Surrogate-model predictions

formula & method & remark & work of separation [J m-2] \\
\hline
Fm-3m LaH2(111) on Fm-3m ScS(100) & ML-r2SCAN+rVV10 & - & 0.87 \\
Cmc21 Sr2Nb2O7(010) on Pm-3m PbTiO3(100) & ML-r2SCAN+rVV10 & - & 1.32 \\
Fm-3m CoSi2(110) on P4/nmm TmOI(001) & ML-r2SCAN+rVV10 & this method failed a lab check: work of separation & 0.35 \\
YbHg(110) [Pm$\bar{3}$m] on top of CaTiO$_{3}$(100) [Pnma] & ML-r2SCAN+rVV10 & this method failed a lab check: work of separation & 1.94 \\
P4/mmm NbIr(101) on Pm-3n V3Sb(110) & ML-r2SCAN+rVV10 & - & 4.99 \\
SnF$_{3}$(110) [Fm$\bar{3}$m] on top of HfS$_{3}$(001) [P2$_{1}$/m] & ML-r2SCAN+rVV10 & - & 0.13 \\
Co(110) [Fm$\bar{3}$m] on top of CsGeI$_{3}$(11$\bar{2}$0) [R3m] & ML-r2SCAN+rVV10 & this method failed a lab check: work of separation & 1.55 \\
Hf$_{3}$Ge$_{2}$(100) [P4/mbm] on top of ThN(100) [Fm$\bar{3}$m] & ML-r2SCAN+rVV10 & - & 2.91 \\
Fe$_{3}$Al$_{2}$Si$_{4}$(001) [Cmcm] on top of Ru(0001) [P6$_{3}$/mmc] & ML-r2SCAN+rVV10 & - & 4.77 \\
Pm-3m Fe4N(100) on Pm-3m FeNi3(100) & ML-r2SCAN+rVV10 & - & 5.34 \\
TbVO$_{4}$(100) [I4$_{1}$/amd] on top of Xe(110) [Fm$\bar{3}$m] & ML-r2SCAN+rVV10 & - & 0.18 \\
ZrMo$_{2}$(110) [Fd$\bar{3}$m] on top of IrSb$_{3}$(110) [Im$\bar{3}$] & ML-r2SCAN+rVV10 & this method failed a lab check: work of separation & 3.33 \\